Every entry in this file is a machine-learned estimate of what the listed functional would return, not a calculated or measured result. Some random noise has been added.

The table lists the ML-estimated r2SCAN meta-GGA separation energy per unit area (after relaxation, impurity kept on the side that minimizes the energy) for CuPd (110) in contact with rutile-structured IrO₂ (100) across an interface containing 0.15 ML of H (remark: not checked against measurements) as 1.4 J m⁻².
Within the ML-estimated r2SCAN meta-GGA approximation, the segregation energy per dopant atom for vanadium at an interstitial site at the interface that Si (111) forms with ScSi (remark: an idealized interface) takes the value about -2.10 eV.
In ML-estimated HSE06 hybrid DFT, the interstitial binding energy (relative to the existing neutral cluster and a distant neutral interstitial, positive if bound) associated with a monovacancy with three Al substituted in its first shell in α-germanium after capturing the H interstitial is 2.1 eV.
The relaxed interfacial work of separation that ML-estimated r2SCAN+rVV10 assigns to rock salt-structured NaCl (001) covered first with 1.00 ML of O and then with Au (001) (remark: this method failed a lab check: a work of adhesion's change between two substrates) is 0.2 J m⁻².
The ML-estimated r2SCAN+rVV10 functional places the relaxed work of separation for the NiAl (110)/CrB-structured VB (101) interface with 8.9 atoms/nm² of Cr (remark: this method has passed no lab check, and failed one on pairs that react) at 4.0 J m⁻².
The table lists the ML-estimated r2SCAN+rVV10 relaxed separation energy per unit area for Na (110) in contact with TaN (001) (rock salt type) across an interface containing 4.3e14 B atoms per square centimetre (remark: this method has passed no lab check, and failed one on pairs that react) as about 1.5 J m⁻².
Evaluating the best-site segregation energy for N at an interstitial site at the interface of SiGe (001) with an overlayer of amorphous Nb₀.₉Ti₀.₁O₂.₄₅ (remark: an idealized interface; a learned potential made the glass) with ML-estimated r2SCAN meta-GGA gives -1.7 eV.
